Estimates for ideal, clean interfaces

CsCl-type NdCd(111)/fcc Rh(100) by estimated r2SCAN+rVV10 -> work of separation (WoS) 4.08 J/m^2
tetragonal Y2BiO2(101)/cubic ZrRh3(100) by estimated r2SCAN+rVV10 -> work of separation (WoS) 2.07 J/m^2